# Output of a DFT surrogate (not calculations)

Compound  Space group  System  Functional  Remark  Result
DyScCoSnSe6  #146  -  ML-HSE06  4f levels left out  estimated VBM–CBM gap 1.12 eV
Sc6In2Sn4HgS17  #14  -  ML-r2SCAN  -  heat of formation -1.35 eV/atom
Zr6ZnPb2 intermetallic  #189  (10-11) surface  an ML model of the study of adsorption in HSE06 (starting from r2SCAN's structures)  -  DFT-HSE06 adsorption energy of atomic hydrogen -1.36 eV
film of tetragonal YSi2(103) on rhombohedral CdCl2(0001)  -  -  ML-r2SCAN+rVV10 with HSE06 band edges  this method failed a lab check  n-type Schottky barrier 0.29 eV